Output of a DFT surrogate for known or invented materials:

ML-r²SCAN+rVV10 run on R-3m KNdTe2(10-14) on P42/mnm GeO2(100) finished: dipole potential step across the interface = -1.31 eV
ML-r²SCAN+rVV10 run on hexagonal ZnO(10-10)/rhombohedral RbSmSe2(11-20) finished: dipole potential step across the interface = 0.89 eV
ML-r²SCAN+rVV10 run on cubic MgAu(110)/hexagonal MoS2(0001) finished: dipole potential step across the interface = -0.57 eV
ML-r²SCAN+rVV10 run on trigonal SrMg2N2(10-11)/orthorhombic Ba5Sb4(100) finished: dipole potential step across the interface = -1.49 eV
ML-r²SCAN+rVV10 run on tetragonal Ta2Se(001)/rhombohedral KLaS2(0001) finished: dipole potential step across the interface = 1.23 eV
ML-r²SCAN+rVV10 run on PbFCl-type NdSF(001)/tetragonal AlInAs2(100) [zincblende (110)] finished: dipole potential step across the interface = -0.38 eV
ML-r²SCAN+rVV10 run on monoclinic Ga2O3(100)/cubic AlP(110) finished: dipole potential step across the interface = -0.68 eV
ML-r²SCAN+rVV10 run on P4/mmm FePt(001) on Fd-3m Si(100) finished: dipole potential step across the interface = -0.12 eV
ML-r²SCAN+rVV10 run on cubic MgAl2O4(100)/tetragonal CuInSe2(101), fit 3 finished: dipole potential step across the interface = 0.38 eV
ML-r²SCAN+rVV10 run on trigonal MgO2H2(0001)/cubic Ag2O(100) finished: dipole potential step across the interface = -1.96 eV
ML-r²SCAN+rVV10 run on P63mc AlN(10-10) on R3c Ag3AsSe3(11-20) finished: dipole potential step across the interface = -0.29 eV
ML-r²SCAN+rVV10 run on P42/n Ag4SiO4(110) on P4mm BaTiO3(100) finished: dipole potential step across the interface = -0.87 eV
ML-r²SCAN+rVV10 run on Cmcm TiSi2(010) on Ia-3 Lu2O3(100) finished: dipole potential step across the interface = 1.13 eV
ML-r²SCAN+rVV10 run on fcc Au(111)/cubic GaP(100), fit 2 finished: dipole potential step across the interface = -0.26 eV
ML-r²SCAN+rVV10 run on rhombohedral NiBr2(0001)/CaThO3(100) [P4mm] finished: dipole potential step across the interface = 0.08 eV
ML-r²SCAN+rVV10 run on hexagonal HfB2(0001)/InSe(0001) [P63/mmc] finished: dipole potential step across the interface = -0.50 eV
ML-r²SCAN+rVV10 run on marcasite-type CuSe2(010)/tetragonal InGaSb2(100) [zincblende (110)] finished: dipole potential step across the interface = 0.67 eV
ML-r²SCAN+rVV10 run on R-3m RbLaS2(0001) on Cmc21 Ag2GeS3(100) finished: dipole potential step across the interface = -2.21 eV
ML-r²SCAN+rVV10 run on trigonal BeF2(10-10)/cubic RbMnF3(100) finished: dipole potential step across the interface = 2.03 eV
ML-r²SCAN+rVV10 run on cubic Ge(100)/cubic BeS(110), fit 2 finished: dipole potential step across the interface = -0.01 eV
ML-r²SCAN+rVV10 run on cubic Rb2Te(110)/double perovskite Ca3WO6(001) finished: dipole potential step across the interface = -0.15 eV
ML-r²SCAN+rVV10 run on cubic YPd3(100)/cubic BaTe(100) finished: dipole potential step across the interface = 1.49 eV
ML-r²SCAN+rVV10 run on cubic InSb(110)/monoclinic Ba2Bi2O5(100) finished: dipole potential step across the interface = 1.12 eV
ML-r²SCAN+rVV10 run on orthorhombic Ca2SnO4(101)/orthorhombic SiS2(010) finished: dipole potential step across the interface = 0.05 eV